Output of a DFT surrogate for real and hypothetical materials (not simulated directly):

| formula | symmetry | case | theory | remark | result |
|---|---|---|---|---|---|
| Cs2S2O7 | P-1 | (010) surface | ML-DFT (r2SCAN) | - | ionization potential 6.9 eV |
| KAlSe2 | C2/c | - | ML-r2SCAN+rVV10 | - | hole mass 1.5 m_e |
| film of Fm-3m Pt (111) on Ia-3 AgSbF<sub>6</sub> (100), lattice match 2 | - | - | ML-r2SCAN+rVV10 | this method failed a lab check | work of separation 0.6 J/m² |
| Ca<sub>5</sub>SnBr<sub>3</sub>F<sub>9</sub> | C2/m | - | ML-r2SCAN+rVV10 | - | shear modulus 21 GPa |
| amorphous Si68Mg26Sr6 oxynitride with 14% N | - | - | ML-hybrid DFT (HSE06) | a learned potential made the glass | predicted gap with tail states 4.7 eV |
| RbLiAc2O4 | Cmcm | (001) surface, from the bulk band edges | ML-hybrid DFT (HSE06) | - | ionization potential 4.8 eV |
| NiSi contact on 3C-SiC (100) | - | - | ML-r2SCAN with HSE06 band edges | this method failed a lab check | electron barrier 0.5 eV |
| Sc<sub>2</sub>In<sub>2</sub>Zn | Immm | - | ML-DFT (r2SCAN) | - | plasma frequency 3.9 eV |
| TbZn | Cmcm | (110) surface | ML-DFT (r2SCAN) | - | surface energy 1.2 J/m2 |
| Sb(0001) on OsO2(110) (rutile structure) | - | - | ML-r2SCAN+rVV10 | this method failed a lab check | work of separation 1.3 J/m² |
| film of P6<sub>3</sub>mc MoN (10-10) on Pnma NiSnO<sub>3</sub> (001) | - | - | ML-r2SCAN+rVV10 | this method failed a lab check | work of separation 2.9 J/m² |
| NdEr7B8O24 | C2/m | - | ML-hybrid DFT (HSE06) | - | static dielectric constant 13 |
| Cr5Si3O | P63/mcm | - | ML-DFT (r2SCAN) | - | predicted band gap 0.0 eV |
| Rb<sub>2</sub>Tl<sub>3</sub>Sn<sub>2</sub>Cl<sub>9</sub> | Pnma | - | ML-r2SCAN+rVV10 | - | hole mass 1.4 m_e |
| NiSb<sub>2</sub> contact on Cd<sub>2</sub>SeTe (001) | - | - | ML-DFT (r2SCAN) | - | interface energy 0.8 J/m² |
| Th7N8 | R-3m | (0001) surface | ML-DFT (r2SCAN) | - | surface energy 1.0 J/m2 |